Estimated by a model fitted to DFT

Task: estimate the ML-predicted HSE06 result for indium replacing gallium paired with yttrium replacing gallium in ZB gallium(III) arsenide.
Answer: complex binding energy (positive means attraction) for (In_Ga–Y_Ga)^{0} formed from In_Ga^{0} + Y_Ga^{0} -0.03 eV

Q: What does ML-predicted HSE06 give for I on Si's site next to Pd on Si's site in 4H-SiC (P63mc) (remark: shallow levels aren't counted)?
A: The ε(2-/-) − Ev is 3 eV.